Surrogate-model predictions

At the ML-estimated r2SCAN+rVV10 level, a NiSi(011)/Ni3B(001) junction shows a work of separation of 4.93 J/m².
According to ML-estimated r2SCAN+rVV10, a NaH(100)/AlF3(01-12) junction has a work of separation of 0.29 J/m².
According to ML-estimated r2SCAN+rVV10, a Mo2GaC(0001)/CoB(001) junction has a work of separation of 6.36 J/m².
At the ML-estimated r2SCAN+rVV10 level, a cubic SrZrO3(100)/KYS2(10-14) junction shows a work of separation of 1.48 J/m².
At the ML-estimated r2SCAN+rVV10 level, a Th(111)/Cs2GeF6(110) junction (remark: this method failed a lab check: work of separation) shows a work of separation of 0.61 J/m².
At the ML-estimated r2SCAN+rVV10 level, P-3m1 CaMg2Bi2(0001) on Pnma CaZrO3(010) shows a work of separation of 1.26 J/m².
At the ML-estimated r2SCAN+rVV10 level, a Co2MnAl(100)/Li(100) junction shows a work of separation of 2.31 J/m².
At the ML-estimated r2SCAN+rVV10 level, a Pt(110)/NaYS2(10-14) junction (remark: this method failed a lab check: work of separation) shows a work of separation of 2.06 J/m².
At the ML-estimated r2SCAN+rVV10 level, a PrB6(111)/Na(110) junction shows a work of separation of 0.9 J/m².
According to ML-estimated r2SCAN+rVV10, an Al(111)/MnO2(110) junction (remark: this method failed a lab check: work of separation) has a work of separation of 2.5 J/m².
According to ML-estimated r2SCAN+rVV10, a TmN(100)/SiC(110) [F-43m] junction has a work of separation of 1.72 J/m².
According to ML-estimated r2SCAN+rVV10, a HfB2(10-11)/Pt2Te3(0001) junction has a work of separation of 1.18 J/m².
At the ML-estimated r2SCAN+rVV10 level, R-3m Ca2PI(0001) on P63mc CdSe(0001)A shows a work of separation of 0.84 J/m².
According to ML-estimated r2SCAN+rVV10, a WP2(010)/TaB(010) junction has a work of separation of 3.91 J/m².
According to ML-estimated r2SCAN+rVV10, a TaS2(0001)/Ba3Nb2O8(0001) junction (remark: this method failed a lab check: work of separation) has a work of separation of 0.39 J/m².
At the ML-estimated r2SCAN+rVV10 level, Pm-3m CoAl(110) on Pm-3m KZnF3(100) (remark: this method failed a lab check: work of separation) shows a work of separation of 1.21 J/m².
At the ML-estimated r2SCAN+rVV10 level, a CuAl2(110)/FeSe2(001) junction (remark: this method failed a lab check: work of separation) shows a work of separation of 1.91 J/m².
According to ML-estimated r2SCAN+rVV10, I41md NbP(101) on R-3m PtCoO2(0001) has a work of separation of 5.54 J/m².
At the ML-estimated r2SCAN+rVV10 level, a SmSF(001)/CuCl(100) junction shows a work of separation of 0.72 J/m².
According to ML-estimated r2SCAN+rVV10, a MoSi2(110)/Hf3Ge2(111) junction has a work of separation of 3.54 J/m².
At the ML-estimated r2SCAN+rVV10 level, Fm-3m Co(100) on I41/amd LuPO4(110) (remark: this method failed a lab check: work of separation) shows a work of separation of 0.77 J/m².
At the ML-estimated r2SCAN+rVV10 level, an IrGe4(10-11)/Fe(110) junction shows a work of separation of 3.36 J/m².
At the ML-estimated r2SCAN+rVV10 level, an ErMg(111)/TiSi2(001) [Fddd] junction shows a work of separation of 2.68 J/m².
At the ML-estimated r2SCAN+rVV10 level, an Ag3Sn(001)/TaB(010) junction shows a work of separation of 3.35 J/m².
According to ML-estimated r2SCAN+rVV10, P21/m Pt6Si5(001) on P63/mmc Mg(0001) has a work of separation of 2.61 J/m².
At the ML-estimated r2SCAN+rVV10 level, a Cs(110)/ThCu2P2(0001) junction (remark: this method failed a lab check: work of separation) shows a work of separation of 0.83 J/m².
According to ML-estimated r2SCAN+rVV10, the interface between Li(110) and delafossite-type PtCoO2(01−12) (remark: this method has passed no lab check, and failed one on pairs that react) has a work of separation of 2.65 J/m².
According to ML-estimated r2SCAN+rVV10, a MgAl2Se4(0001)/RbDyO2(10-14) junction has a work of separation of 0.32 J/m².
At the ML-estimated r2SCAN+rVV10 level, a HgPo(100)/ScAs(100) junction shows a work of separation of 0.78 J/m².
At the ML-estimated r2SCAN+rVV10 level, Fd-3m ZrW2(100) on Cmcm Pd3Te2(010) shows a work of separation of 3.93 J/m².
At the ML-estimated r2SCAN+rVV10 level, a NiS(11-20)/NbO(100) junction shows a work of separation of 2.95 J/m².
At the ML-estimated r2SCAN+rVV10 level, Fm-3m Au(111) on Imm2 Cu2SnTe3(101) shows a work of separation of 1.26 J/m².